Values estimated by a neural network for materials that may not exist:

Task: estimate the ML-DFT-r2SCAN result for Ni8 Sc1 in I4/mmm.
Answer: states at Fermi level with spin-orbit coupling 0.98 per eV per atom

Q: What does ML-DFT-r2SCAN give for Au2 In1 Pd8 in C2/m?
A: The states at Fermi level with spin-orbit coupling is 0.80 per eV per atom.